Approximate values from a learned model (not simulated directly).

Ca2Pd4Mg3 in Cmce, no. 64, (010) surface plane by ML-r²SCAN → γ_surf 1.01 J/m2
SrAu2SnSe4 in I222 by ML-r²SCAN+rVV10 → estimated E_gap 0.89 eV
Rb3Pa2UAs6 in C2/m, no. 12 by ML-r²SCAN+rVV10 → effective mass of holes 3.06 m0
BaCoHf2 in Cmcm, no. 63, neutral Ba monovacancy, Ba-rich chemical potentials by ML-r²SCAN → formation energy 1.57 eV
face-centered cubic Ag (100)/cubic Mg2Sn (111) Schottky contact by ML-r²SCAN+rVV10 with HSE06 band edges (remark: this method failed a lab check) → n-type Schottky barrier 0.00 eV
non-crystalline Si–La–O–N (27 at.% Si, 10.5 at.% La, 48.1 at.% O and 14.4 at.% N) by ML-r²SCAN (remark: a learned potential made the glass) → estimated bandgap energy with band tails included 3.48 eV
La3ScO6 in Cmc21 by ML-r²SCAN → r2SCAN high-frequency relative permittivity 4.08
La3AlO6 in Cmcm, no. 63, temperature: 300 by ML-r²SCAN → κL (avg., isotopically pure, 300 K, r2SCAN-BTE) 3.22 W m⁻¹ K⁻¹
mazorite (Ba3(PO4)2) by ML-r²SCAN → electronic dielectric constant 3.10
C5H4N4S in Ibam, no. 72 by ML-r²SCAN+rVV10 → estimated E_gap 2.43 eV
P41212 SiO2(101) on F-43m SiC(110) by ML-r²SCAN+rVV10 (remark: this method failed a lab check) → work of separation 2.69 J/m2
AgZn2InS4 in I-42m, Co on Zn's site, in the growth that favours it most by ML-r²SCAN with HSE06 band edges (remark: further charges may be stable) → formation energy (EF = Eg/2) 0.04 eV